1. rhodium (Rh) in Im-3m, Ag in dilute solid solution: ML-r2SCAN ΔH_sol (elemental solute reference) 1.11 eV
2. VSeS in P63mc: ML-HSE06 estimated Eg 0.57 eV
3. MoNi4P in C2/m, (11-2) surface: ML-r2SCAN workfunction 4.89 eV
4. tetragonal IrO2 (100)/cubic C (100): ML-r2SCAN+rVV10 with HSE06 band edges (remark: this method failed a lab check) n-SBH 4.39 eV